A fitted model's guesses for real and hypothetical materials (not calculations).

* tetragonal Zn$_{4}$MgSc$_{2}$Y (space group P4/n): ML-r²SCAN interband ε2 (1 eV) 23.9
* monoclinic Y$_{12}$CaSrBa$_{10}$ (space group C2/m): ML-r²SCAN interband ε2 (1 eV) 28.3
* Y2InBa (space group Amm2): ML-r²SCAN interband ε2 (1 eV) 27.0
* rhombohedral Mo$_{4}$BaO$_{8}$ (space group R-3m): ML-r²SCAN interband ε2 (1 eV) 1.90
* intermetallic BaNa2LaAl (space group Pm): ML-r²SCAN interband ε2 (1 eV) 30.7
* Mg2ZrPAu10 (space group P42/mmc): ML-r²SCAN interband ε2 (1 eV) 44.1
* cubic Ga$_{12}$PtY$_{4}$ (space group Im-3m): ML-r²SCAN interband ε2 (1 eV) 57
* Ga8Sn28Bi7N (space group C2/m): ML-r²SCAN interband ε2 (1 eV) 55.9
* AgMg7Al4 (space group P-3m1): ML-r²SCAN interband ε2 (1 eV) 66
* orthorhombic NiCo$_{3}$P$_{2}$ (space group Pmc2$_{1}$): ML-r²SCAN interband ε2 (1 eV) 36.1
* tetragonal Pt$_{2}$VAg (space group P4/mmm): ML-r²SCAN interband ε2 (1 eV) 47.4
* AuCu3-type Pt$_{3}$Pu: ML-r²SCAN interband ε2 (1 eV) 14.8
* monoclinic GaAg$_{2}$La$_{8}$ (space group C2/m): ML-r²SCAN interband ε2 (1 eV) 50.0
* monoclinic Sn$_{4}$InMg (space group C2/m): ML-r²SCAN interband ε2 (1 eV) 68
* trigonal Ir$_{3}$HfY$_{2}$ (space group P-3m1): ML-r²SCAN interband ε2 (1 eV) 32.6
* V2FePd2PtAu2 (space group P4/mmm): ML-r²SCAN interband ε2 (1 eV) 43.0